# A fitted model's guesses for known or invented materials (not first-principles results)

Compound	Space group	System	Method	IP [eV]
Ba3LaSb3(001) slab	P2_1/c	from the bulk band edges	ML-HSE06	2.99
Li2ZnSiS4(101) slab	I-42m	from the bulk band edges	ML-HSE06	6.49